Estimates, from a fitted model

# ML-estimated band-gap energy [eV]; ML-estimated bulk modulus [GPa]
Ce2AgSbS5, 1.52, 60
Ni2SrTeO6, 2.67, 124
Ga2Li2GeSe6, 2.61, 32.9
Sr3Ti1.6Nb0.4O7 (I4/mmm, No. 139), 3.13, 140
La2BP3O12, 7.67, 101
La0.9Mn0.1N, 1.36, 114
Rh4Cu2Zn3Be3S14, 1.42, 99
Pr6S10O39 (C2/c), 7.05, 57
PtNa2I6, 1.30, 15.3
CuY2RbS4 (Cmcm, No. 63), 2.08, 58
SiSn0.9Al0.1, 0.80, 67
Al0.05In0.95P, 1.48, 70
GeAg2ZnTe4, 0.80, 42.5
AgVCs2Se4, 1.41, 16.8
Lu4Hf0.9Zr2.1O12, 5.18, 170
EuPdSe4Zn, 0.96, 58